Properties predicted by machine learning

Calculations on AlSbO₄·H₂O (space group #15) with ML-DFT (r2SCAN) yield an effective hole mass of 3.23 m_e.

Calculations on KHP2O6 (space group P21/c) with ML-DFT (r2SCAN) yield an effective hole mass of 24.5 m_e.

Calculations on Cu₂Ba₃Cs₂Sb₂Se₁₀ (space group #12) with ML-r2SCAN+rVV10 yield an effective hole mass of 2.44 m_e.

Calculations on BSeF (space group #12) with ML-r2SCAN+rVV10 yield an effective hole mass of 0.58 m_e.

With ML-r2SCAN+rVV10, we obtain for Sc₂SeOBr₂ (space group #25) an effective hole mass of 0.67 m_e.

Calculations on Rb7Na7Sn7Te9S19 (space group C2) with ML-r2SCAN+rVV10 yield an effective hole mass of 3.5 m_e.

With ML-r2SCAN+U, we obtain for MnCs₂O₄ (space group #62) an effective hole mass of 9.0 m_e.

Calculations on Rb₂BTlF₆ (space group #12) with ML-DFT (r2SCAN) yield an effective hole mass of 2.44 m_e.

Calculations on Al₂AgKCl₈ (space group #176) with ML-r2SCAN+rVV10 yield an effective hole mass of 8.3 m_e.

With ML-r2SCAN+rVV10, we obtain for Si₂Ag₆Mo₃Au₈Se₂₀ (space group #2) an effective hole mass of 1.34 m_e.

With ML-DFT (r2SCAN), we obtain for CuB24N24 (space group P-31m) an effective hole mass of 4.0 m_e.

With ML-r2SCAN+rVV10, we obtain for Sn₁₂H₁₆KN₂O₈ (space group #2) an effective hole mass of 2.88 m_e.

Calculations on Sc₂Cs₈O₇ (space group #14) with ML-r2SCAN+U yield an effective hole mass of 11.0 m_e.

With ML-DFT (r2SCAN), we obtain for YBaBr₂N (space group #2) an effective hole mass of 4.3 m_e.

With ML-DFT (r2SCAN), we obtain for Sn₂Sr₄RaBaO₁₀ (space group #14) an effective hole mass of 4.6 m_e.

With ML-r2SCAN+rVV10, we obtain for Cd₃CaO₄ (space group #139) an effective hole mass of 0.93 m_e.